Surrogate-model predictions

1. monoclinic HfO2 in P21/c, substitutional Sr on the Hf site immediately neighbouring one Fe atom in place of a host Hf atom: ML-estimated HSE06 binding energy, neutral complex from neutral partners 0.97 eV